Rough figures, taken from calculations and perturbed at random.

For a system consisting of diffusion of O-site S via O vacancies in α-quartz germanium(IV) oxide (P3_121, q=0) (remark: The program warned of excitonic_instability at the lowest form or on the highest hop, so an electronic state may not be the lowest; At the highest saddle the closed shell isn't the lowest electronic state), the approximate DFT-r2SCAN upper bound on the migration barrier (in all three dimensions) is about 3.5 eV.
Within approximate DFT-r2SCAN, the upper bound on the migration barrier (in all three dimensions) for Au migration by the interstitial mechanism in BAs (F-43m, zinc-blende, charge -1) comes to about 1.69 eV.
According to approximate DFT-r2SCAN, the upper bound on the migration barrier (in all three dimensions) for Fe_i migration in polar orthorhombic hafnium(IV) oxide (Pca2_1, q=0, unpaired electrons: 2) equals 3.04 eV.
Our approximate DFT-r2SCAN estimate of the upper bound on the migration barrier (in all three dimensions) for Fe_i migration in gallium mononitride (q=+2, unpaired electrons: 4) is 1.4 eV.
If you need the upper bound on the migration barrier (within the (1 0 0) plane) for diffusion of O-site C via O vacancies in polar orthorhombic hafnium(IV) oxide (Pca2_1, q=-2), approximate DFT-r2SCAN gives 2.91 eV.
Note that the approximate DFT-r2SCAN upper bound on the migration barrier (in all three dimensions) for Au migration by the interstitial mechanism in Ga2O3 (C2/m, β-phase, charge +1) is 2.56 eV.
Evaluating the upper bound on the migration barrier (in all three dimensions) for interstitial vanadium diffusion in wurtzite beryllium monoxide (P6_3mc, q=+2, unpaired electrons: 3) with approximate DFT-r2SCAN gives about 1.90 eV.
Estimated upper bound on the migration barrier (within the (1 0 0) plane) for diffusion of Al-site Si via Al vacancies in θ-aluminum(III) oxide (C2/m, q=-2) (approximate DFT-r2SCAN): about 3.80 eV.
The approximate DFT-r2SCAN result for the upper bound on the migration barrier (within the (0 0 1) plane) of diffusion of As-site S via As vacancies in ordered zinc-blende In0.5Ga0.5As (P-4m2, q=+2) (remark: The search reached its limit of time before it had tried every likely hop, so a lower path is likelier than usual; The guest and the vacancy have formal charges of one sign, so they may repel, and be kept together only by the definition) is about 2.36 eV.
The approximate DFT-r2SCAN upper bound on the migration barrier (in all three dimensions) for S migration by the interstitial mechanism in Al2O3 (C2/m, θ-phase, charge 0) is about 3.17 eV.
The entry for Hf_i migration in orthorhombic disilicon dinitride oxide (Cmc2_1, q=+2, unpaired electrons: 2) records the approximate DFT-r2SCAN upper bound on the migration barrier (within the (1 0 0) plane) as about 3.69 eV.
